Crystal & Space group & Case & Theory & Remark & Result \\
\hline
YAg/α-Ga$_2$O$_3$(0001) interface & - & - & ML-r²SCAN with HSE06 band edges & this method failed a lab check & n-type Schottky barrier -0.02 eV \\
orthorhombic AuSn$_4$(010)/skutterudite IrAs$_3$(100) Schottky contact & - & - & ML-r²SCAN+rVV10 with HSE06 band edges & this method failed a lab check & n-type Schottky barrier 1.06 eV \\
sodium strontium lead bromide (Na$_2$SrPbBr$_6$) & R3 & - & ML-DFT-HSE06 & - & predicted VBM–CBM gap 4.75 eV \\
amorphous Ge$_8$Sb$_9$Se$_{72}$Te$_{11}$ & - & - & ML-r²SCAN+rVV10 & a learned potential made the glass & ρ 4.66 g/cm3 \\
GaNi$_4$Hf$_4$Ge$_2$Sb & I$\bar{4}$2m & neutral Ni monovacancy, Ni-rich & ML-DFT-r2SCAN & - & E$_{form}$ 2.06 eV \\
strontium zinc tungsten oxide (Sr$_7$ZnW$_{16}$O$_{48}$) & Cm & - & ML-r²SCAN+U, with HSE06's ε∞ & - & static dielectric constant ε$_0$ 13.7 \\
B2Pb2O7 & Fd-3m & (110) surface & an ML model of the study of adsorption in HSE06 (starting from r²SCAN's structures) & - & HSE06 adsorption energy of H -2.32 eV \\
sodium silver manganese chloride (Na$_3$Ag$_3$MnCl$_8$) & R$\bar{3}$m & - & ML-DFT-HSE06 & - & predicted VBM–CBM gap 3.94 eV \\
silver indium antimonide (Ag$_5$InSb) & P4/mmm & - & ML-DFT-HSE06 & - & predicted VBM–CBM gap 0.00 eV \\
Ca3Sr3Pd4 & P-42m & - & ML-DFT-r2SCAN & - & free-carrier plasma frequency 2.35 eV \\
Mg$_3$Pt electrode on Al$_2$O$_3$ & - & - & ML-DFT-r2SCAN & a learned potential made the glass; this method failed a lab check & effective work function 3.40 eV \\
amorphous Ga11Se73Te16 & - & - & ML-r²SCAN+rVV10 & a learned potential made the glass & ρ 4.65 g/cm3 \\
cobalt platinum silicide (CoPt$_7$Si$_2$) & Pmm2 & (001) surface plane & ML-DFT-r2SCAN & - & E$_{surf}$ 1.66 J/m^2 \\
Ba$_{12}$Sb$_7$S$_2$O$_{10}$ & C2 & neutral S monovacancy, S-rich & ML-r²SCAN+rVV10 & - & E$_{form}$ 4.13 eV \\
SnCd$_2$SiP$_4$ & I$\bar{4}$ & Al-on-Sn substitution & ML-r²SCAN with HSE06 band edges & further charges may be stable & acceptor ionization energy (0/1−) 0.03 eV \\
CdGe$_2$O$_4$·3H$_2$O & P$\bar{1}$ & - & ML-DFT-HSE06 & - & clamped-ion dielectric permittivity ε(∞) 2.83 \\
Hf$_5$Sn$_3$/6H-SiC(0001) interface & - & - & ML-DFT-r2SCAN & - & interface energy 1.56 J/m^2 \\
magnesium titanium aluminum oxide (MgTiAl$_2$O$_6$) & R3 & - & ML-r²SCAN+U & - & shear modulus G 121 GPa \\
Zr$_3$PuCs$_2$Ge$_3$O$_{15}$ & Pm & - & ML-DFT-r2SCAN & - & effective hole mass 17.4 m_e \\
amorphous Zr$_{0.68}$Hf$_{0.17}$Al$_{0.15}$O$_{1.925}$ & - & - & ML-r²SCAN+rVV10 & a learned potential made the glass & Young's modulus 143 GPa \\
WC-type ZrTe(11$\bar{2}$0)/α-ThSiO$_4$(100) Schottky contact & - & - & ML-r²SCAN+rVV10 with HSE06 band edges & this method failed a lab check & n-type Schottky barrier 1.82 eV \\
HfZrO2 & R-3m & (10-14) surface & ML-DFT-r2SCAN & - & hydrogen adsorption energy calculated with the r²SCAN functional -0.83 eV \\
monolayer Bi$_2$Se$_3$/Pd(110) & - & - & ML-r²SCAN+rVV10 with HSE06 band edges & this method failed a lab check & n-type Schottky barrier -0.43 eV \\
dysprosium aluminum silicide (Dy$_3$AlSi$_2$) & Cmcm & (010) surface plane & ML-r²SCAN+rVV10 & - & workfunction 2.70 eV \\
monolayer arsenene on V(110) & - & - & ML-r²SCAN+rVV10 & - & rigid work of separation 2.90 J/m^2 \\
indium uranium sulfide (InU$_2$S$_4$) & P2/m & (001) surface plane & ML-DFT-r2SCAN & - & fluorine adsorption energy calculated with the r²SCAN functional -0.24 eV \\
Ge$_{0.25}$Si$_{0.75}$/Ge$_{0.0625}$Si$_{0.9375}$ interface on Si$_{0.75}$Ge$_{0.25}$(001) & - & - & ML-HSE06 + SOC & this method failed a lab check & barrier height for holes going from the first layer to the second layer 0.11 eV \\
zirconium nickel aluminum antimonide (Zr$_2$Ni$_2$AlSb) & I$\bar{4}$2d & - & ML-DFT-r2SCAN & - & effective mass of electrons 0.66 m_e \\
β-Ga$_{1.5}$Al$_{0.5}$O$_3$/β-Al$_{0.75}$In$_{0.5}$Ga$_{0.75}$O$_3$ interface on β-Al$_{0.5}$In$_{0.25}$Ga$_{1.25}$O$_3$(010) & - & - & an ML model of a dielectric-dependent hybrid + SOC & this method failed a lab check & barrier height for electrons going from the first layer to the second layer -0.48 eV \\
monolayer MoSe$_2$/ZrSiS & - & - & ML-r²SCAN+rVV10 & - & rigid work of separation 0.30 J/m^2 \\
PdCu$_2$Bi intermetallic & P1 & - & ML-r²SCAN+rVV10 & - & predicted VBM–CBM gap 0.00 eV \\
bismuth tin telluride (Bi$_2$SnTe$_4$) & R$\bar{3}$m & (10$\bar{1}$1) surface plane & ML-r²SCAN+rVV10 & - & VBM depth below vacuum 5.04 eV \\